Compound  Symmetry  Functional  Remark  Result
Sr2Ag2NiO2Se2  I4/mmm  ML-DFT (r2SCAN)  -  Curie-Weiss temperature θCW -426 K
Bi(0001)/Sr-terminated orthorhombic perovskite-structured SrHfO3(010)  -  ML-r2SCAN+rVV10  this method failed a lab check  work of adhesion Wad (at most 2γ_metal) 0.385 J/m^2
SrTaAu11  No. 12  ML-DFT (r2SCAN)  -  ρ 16.3 g cm⁻³
Ba5In4Ge  No. 123  ML-DFT (r2SCAN)  -  reflectivity for light of wavelength 650 nm 61.1 %